ML estimates for materials that may not exist

I4/mmm Sr3Ti2O7(001) on P-4m2 Ga2AsP(001) [zincblende (100)], fit 2
functional: ML-r2SCAN+rVV10 with HSE06 band edges
valence offset (film less substrate): -2.8 eV

C2/m In2Ge2O7(010) on P63/mmc WSe2(0001), fit 2
functional: ML-r2SCAN+rVV10 with HSE06 band edges
valence offset (film less substrate): -2.5 eV

P-421m BaTe3(100) on Fm-3m MgO(100)
functional: ML-r2SCAN+rVV10 with HSE06 band edges
valence offset (film less substrate): 0.7 eV

rhombohedral NaRhO2 (10-14) on top of cubic GaSb (111)B, coincidence cell 3
functional: ML-r2SCAN+rVV10 with HSE06 band edges
valence offset (film less substrate): -1.4 eV

F-43m InAs(110) on R-3 Ba2BiSbO6(10-14)
functional: ML-r2SCAN+rVV10 with HSE06 band edges
valence offset (film less substrate): 1.2 eV

Fdd2 Au2O3(110) on Pm-3m LaAlO3(110)
functional: ML-r2SCAN+rVV10 with HSE06 band edges
valence offset (film less substrate): 0.4 eV

cubic NaF (100) on top of rhombohedral NaRhO2 (10-14)
functional: ML-r2SCAN+rVV10 with HSE06 band edges
valence offset (film less substrate): -4.5 eV

I-42d SiO2(100) on P-4m2 HgCdTe2(100) [zincblende (110)]
functional: ML-r2SCAN+rVV10 with HSE06 band edges
valence offset (film less substrate): -4.0 eV

Pmmn CrSBr(001) on Pmn21 Cu2HgSiS4(110)
functional: ML-r2SCAN+rVV10 with HSE06 band edges
valence offset (film less substrate): -1.0 eV

rhombohedral InGaZnO4 (11-20) on top of rhombohedral AlF3 (10-11)
functional: ML-r2SCAN+rVV10 with HSE06 band edges
valence offset (film less substrate): 3.6 eV

Pnma LaGaO3(001) on R-3m TlSbTe2(10-14)
functional: ML-r2SCAN+rVV10 with HSE06 band edges
valence offset (film less substrate): -3.2 eV

rhombohedral MnTiO3 (01-12) on top of cubic PbTe (100)
functional: ML-r2SCAN+rVV10 with HSE06 band edges
valence offset (film less substrate): -1.4 eV

zinc-blende ZnTe (110) on top of cubic InSb (100), coincidence cell 2
functional: ML-r2SCAN+rVV10 with HSE06 band edges
valence offset (film less substrate): -0.7 eV

tetragonal Zr3GeO8 (001) on top of X1-La2SiO5 (10-1)
functional: ML-r2SCAN+rVV10 with HSE06 band edges
valence offset (film less substrate): -0.7 eV

cubic CdS (111)A on top of tetragonal BaTe2 (112), coincidence cell 2
functional: ML-r2SCAN+rVV10 with HSE06 band edges
valence offset (film less substrate): -1.5 eV

R-3c IrF3(01-12) on P63mc ZnO(0001)A, fit 2
functional: ML-r2SCAN+rVV10 with HSE06 band edges
valence offset (film less substrate): 1.0 eV